# Machine-learning estimates

| compound | space group | system | theory | remark | result |
|---|---|---|---|---|---|
| (Al2O3)0.46(GeO2)0.321(ZrO2)0.219 glass | - | - | ML-r²SCAN with HSE06's shift | a learned potential made the glass; this method failed a lab check | estimated Tauc gap 5.27 eV |
| tetragonal HoTi3Sn | I4/mmm, no. 139 | - | ML-r2SCAN | - | plasma frequency ω_p 1.94 eV |
| amorphous Si81Nb19 oxide | - | - | ML-r²SCAN with HSE06's shift | a learned potential made the glass; this method failed a lab check | estimated Tauc gap 5.03 eV |
| Nb in W at 400 K | - | - | ML-r2SCAN | - | ΔG_seg at grain boundaries -0.39 eV |
| amorphous SiO2/HfO2 interface with 10.9×10¹⁴ cations per cm² (50% Y, 50% Zr) added as an oxide layer | - | - | ML-r2SCAN | a learned potential made the glass; this method failed a lab check; the HfO2 is largely crystalline | threshold-voltage change (ΔV_TH) -0.230 V |
| triclinic Sc2TaS5 | P-1, no. 2 | - | ML-r²SCAN+rVV10 | - | estimated energy gap 0.00 eV |
| (SnO2)0.83(Ta2O5)0.17 glass | - | - | ML-r²SCAN+rVV10 | a learned potential made the glass | energy of formation from the elements -2.13 eV atom⁻¹ |
| orthorhombic ThS2(100)/tetragonal BaTiO3(100) interface, lattice match 2 | - | - | ML-r²SCAN+rVV10 with HSE06 band edges | - | valence band lineup (ThS2 measured from BaTiO3) 1.18 eV |
| VSi2 on an AlGaN2(10-10) substrate | - | - | ML-r²SCAN with HSE06 band edges | this method failed a lab check | Schottky barrier Φ_n 1.43 eV |
| hexagonal Ba42Cr5Ni8Ag7Rh6 | P6_3/mmc, no. 194 | - | ML-r2SCAN | - | estimated energy gap 0.00 eV |
| tetragonal Sc3VIr4 | P4/mmm, no. 123 | - | ML-r2SCAN | - | E_form -0.90 eV atom⁻¹ |
| I41md TaAs(001) on Fm-3m PbSe(110) | - | - | ML-r²SCAN+rVV10 with HSE06 band edges | this method failed a lab check | Schottky barrier Φ_n -0.08 eV |
| orthorhombic Mg2ZnWN4 | Pmn2_1, no. 31 | (1 1 0) slab | ML-r2SCAN | - | ionization potential 5.10 eV |
| glassy Fe87B9P4 (at.%) | - | - | ML-r2SCAN | a learned potential made the glass; the modulus is about 15% above a fully relaxed glass's | Young's modulus of elasticity 152 GPa |
| Ni2In3 on a diamond(111) substrate | - | - | ML-r²SCAN with HSE06 band edges | this method failed a lab check | Schottky barrier Φ_n 4.12 eV |
| Co8RhS8 | Fm-3m | - | ML-r2SCAN | without LO-TO splitting | highest-frequency Γ mode without LO–TO splitting 448 1/cm |
| orthorhombic Hf2IrPt | Cmcm, no. 63 | - | ML-r2SCAN | - | plasma frequency ω_p 3.91 eV |
| orthorhombic Zr6P2S | Cmcm, no. 63 | - | ML-PBEsol | - | intrinsic resistivity at 300 K 98 micro-ohm cm |
| rhombohedral Sc8AlZnPd2Rh4 | R-3m, no. 166 | - | ML-r2SCAN | - | E_form -0.85 eV atom⁻¹ |
| KNbO3/LaLu0.5Sc0.5O3 heterojunction, coherently strained to (001)-oriented PrScO3 | - | - | an ML model of a dielectric-dependent hybrid+SOC | this method failed a lab check | valence band lineup (KNbO3 measured from LaSc0.5Lu0.5O3) -0.12 eV |
| Zr2Pd on an InP(001) substrate | - | - | ML-r2SCAN | - | interface energy per unit area -0.91 J m⁻² |
| amorphous Al0.5Lu0.5O0.91N0.39 on GaN | - | - | ML-r²SCAN with hybrid band edges | a learned potential made the glass; this method failed a lab check | conduction band lineup (Al0.5Lu0.5O0.91N0.39 measured from GaN) 1.38 eV |
| rhombohedral Ca2EuIrO6 | R-3, no. 148 | - | ML-r2SCAN | - | plasma frequency ω_p 0.89 eV |
| tetragonal Bi4TeSe3S2 | I-4c2, no. 120 | - | ML-r²SCAN+rVV10 | - | average lattice thermal conductivity κ_L at 300 K without isotope scattering (Boltzmann transport equation, r2SCAN) 1.15 W/(m K) |